Surrogate-model predictions

m-HfO2, Be–In complex (Be_Hf–In_Hf); ML-estimated HSE06 hybrid DFT; E_b (Be_Hf[+1] + In_Hf[-1] ⇌ (Be_Hf–In_Hf)[0], positive if bound): 1.11 eV
wurtzite GaN (space group P63mc), Ag on Ga's site next to S on N's site; ML-estimated HSE06 hybrid DFT; E_b (Ag_Ga[-1] + S_N[+1] ⇌ (Ag_Ga–S_N)[0], positive if bound): 0.98 eV
4H-SiC (space group P63mc), N on Si's site next to interstitial Fe; ML-estimated HSE06 hybrid DFT; E_b (N_Si[0] + Fe_i[+1] ⇌ (N_Si–Fe_i)[+1], positive if bound): 1.61 eV
diamond cubic Si (space group Fd-3m), Au on Si's site next to Pt on Si's site; surrogate HSE06 hybrid DFT; E_b (Au_Si[0] + Pt_Si[0] ⇌ (Au_Si–Pt_Si)[0], positive if bound): 1.48 eV
alpha-quartz SiO2, Be–I complex (Be_Si–I_O); ML-predicted HSE06 hybrid DFT; E_b (Fermi level at the conduction band minimum, positive if bound): 1.99 eV
cubic In2O3, Sr–vacancy complex (Sr_In–V_O); ML-estimated HSE06 hybrid DFT; E_b (Fermi level at the host's own trapped hole's level, positive if bound): 0.33 eV
BN (space group F-43m), Cu on B's site next to Cu on B's site; ML-estimated HSE06 hybrid DFT; E_b (Cu_B[0] + Cu_B[+1] ⇌ (Cu_B–Cu_B)[+1], positive if bound): 0.84 eV
monoclinic ZrO2 (space group No. 14), Cl–Fe complex (Cl_O–Fe_i); estimated HSE06 hybrid DFT; E_b (Cl_O[+3] + Fe_i[+3] ⇌ (Cl_O–Fe_i)[+6], positive if bound): -1.28 eV
β-Ga2O3 (space group C2/m), P on Ga's site next to interstitial C; ML-predicted HSE06 hybrid DFT; E_b (neutral pair from neutral constituents, positive if bound): 1.7 eV
α-quartz GeO2, P–S complex (P_O–S_O); surrogate HSE06 hybrid DFT; E_b (Fermi level in the middle of the gap, positive if bound): 1.15 eV
hafnium zirconium oxide HfZrO4 (space group No. 7), vacancy–N complex (V_Zr–N_i), ordered arrangement of the alloy atoms; ML-estimated HSE06 hybrid DFT; E_b (neutral pair from neutral constituents, positive if bound): 5.1 eV
zinc blende GaAs (space group No. 216), B–F complex (B_Ga–F_As); surrogate HSE06 hybrid DFT; E_b (Fermi level at the conduction band minimum, positive if bound): 0.44 eV
beta-Si3N4 (space group P63/m), S on N's site next to interstitial vanadium (V, which isn't a vacancy); surrogate HSE06 hybrid DFT; E_b (S_N[+1] + vanadium_i[+1] ⇌ (S_N–vanadium_i)[+2], positive if bound): -0.47 eV
bixbyite Sc2O3, C–vacancy complex (C_O–V_Sc); ML-estimated HSE06 hybrid DFT; E_b (Fermi level in the middle of the gap, positive if bound): 5.18 eV